# Approximate values from a learned model for materials that may not exist (not calculations)

Crystal  Space group  Functional  Transverse acoustic velocity [km/s]
BaLaZnSbO6  P1  ML-r2SCAN  2.86